Estimates, from a fitted model

For each compound: ML-estimated shear modulus [GPa]; ML-estimated melting temperature T_m [K]; ML-estimated hardness [GPa]
Mg0.95Zn0.05O, 123 2646 9.0
Y<sub>5</sub>B<sub>4</sub>C<sub>5</sub>, 64 2309 8.4
TaNbFe2O8, 79 1813 8.6
SbBr<sub>3</sub>F<sub>6</sub>, 6.5 351 1.17
Pt<sub>2</sub>N<sub>2</sub>O (No. 36), 48.9 1198 7.8
Hf-V-Co compound HfVCo, 53 1669 7.7
K<sub>0.94</sub>Na<sub>0.06</sub>AgWO<sub>4</sub> (No. 227), 13.9 1004 2.69
Sm<sub>2</sub>Se<sub>4</sub>O<sub>11</sub> (No. 15), 23.7 1039 3.10
Sr(HO)<sub>2</sub> (No. 164), 19.4 1007 2.66
Pd-Pt compound Pd<sub>0.02</sub>Pt<sub>0.98</sub>, 64 1993 0.61
strontium indium phosphide Sr<sub>3</sub>In<sub>2</sub>P<sub>4</sub>, 29.7 1495 3.95
P63/mmc Ca2MgP2, 34.2 1651 4.91
Ca<sub>2</sub>TiSiSe<sub>6</sub>, 20.5 1243 2.79
ZrTi<sub>2</sub>NbCrOs<sub>2</sub>, 77 1987 8.3
MgSnO3, 87 2241 8.0
CsSb<sub>2</sub>Br<sub>7</sub>, 6.0 599 0.51
gadolinium terbium fluoride Gd<sub>0.9</sub>Tb<sub>0.1</sub>F<sub>3</sub>, 44.1 1430 3.30
Al2Fe3Ge3O12, 84 1689 12.7
vanadium nitride V<sub>3</sub>N<sub>2</sub>, 145 2409 13.4
nickel hydride Ni<sub>2</sub>H<sub>3</sub>, 67 942 5.4
EuCu<sub>2</sub>Si<sub>0.49</sub>Ge<sub>1.51</sub>, 47.3 1365 4.34
Ti<sub>5.88</sub>Hf<sub>0.12</sub>AlSiC<sub>4</sub>, 137 2515 6.5
Pt-Re compound Pt<sub>0.2</sub>Re<sub>0.8</sub>, 188 2835 7.4
Al3InN4, 104 2280 13.6
Zn<sub>2</sub>B<sub>2</sub>S<sub>5</sub> (No. 2), 22.9 1009 3.76
Nb-W-Rh compound NbWRh, 95 2155 8.8
SeF<sub>4</sub>, 7.0 250 1.07
NiPRh, 79 1570 3.54
lithium manganese nickel oxide Li<sub>0.99</sub>Mn<sub>0.77</sub>Ni<sub>0.23</sub>O<sub>2</sub>, 76 1558 6.7
magnesium nickel fluoride Mg<sub>0.25</sub>Ni<sub>0.75</sub>F<sub>2</sub>, 48.9 1488 3.86
Cd-Ru compound Cd<sub>3</sub>Ru<sub>2</sub>, 47.6 1261 3.13
CeDyZrNb2O10, 63 2068 7.7